Estimated by a model fitted to DFT

ZnSe [F-43m], F in interstitial configuration, q = +1, zinc-blende / ML-r2SCAN / energy barrier for diffusion (excluding formation) 1.09 eV
Sc2O3 [Ia-3], migration of interstitial arsenic, bixbyite, charge -1 / ML-predicted r2SCAN / long-range migration barrier 1.18 eV